Surrogate-model predictions

crystal, method, remark, work of separation [J m⁻²]
Ni(111) grown on Ta₂Ni(101), ML-predicted r2SCAN+rVV10, -, 4.81
Cu(001) on TaN(10−11) (ε-TaN structure), ML-predicted r2SCAN+rVV10, "this method has passed no lab check, and failed one on pairs that react", 2.85
Pt(110) grown on KMgF₃(110), ML-predicted r2SCAN+rVV10, this method failed a lab check: work of separation, 0.74
Li(110) grown on Ru₅Si₃(100), ML-predicted r2SCAN+rVV10, -, 2.76
B(101̄1) grown on TeO₂(101), ML-predicted r2SCAN+rVV10, -, 3.06
Au(111) grown on Ge₂ON₂(100), ML-predicted r2SCAN+rVV10, this method failed a lab check: work of separation, 1.79
Al(100) grown on TiAl(110), ML-predicted r2SCAN+rVV10, -, 3.44
V₃Si(100) grown on Ba₂ZrO₄(001), ML-predicted r2SCAN+rVV10, this method failed a lab check: work of separation, 1.57
P42/mnm SnO2(100) on P63/m Si3N4(11-20), ML-predicted r2SCAN+rVV10, -, 2.15
P213 OsSi(110) on Pnna BiTaO4(110), ML-predicted r2SCAN+rVV10, -, 2.02
TaSi₂(0001) grown on Co₂B(101), ML-predicted r2SCAN+rVV10, -, 4.38
PtCoO₂(0001) grown on Nb₃Ge(111), ML-predicted r2SCAN+rVV10, -, 6
LaNi₂(111) grown on MgAu(111), ML-predicted r2SCAN+rVV10, -, 2.33
Al(111) grown on Cu₂ZnGeS₄(110), ML-predicted r2SCAN+rVV10, this method failed a lab check: work of separation, 0.87
LiPd(0001) grown on MgBe₂N₂(101̄1), ML-predicted r2SCAN+rVV10, this method failed a lab check: work of separation, 1.1
Ti₃AlC(100) grown on V₂B₃(111), ML-predicted r2SCAN+rVV10, -, 3.87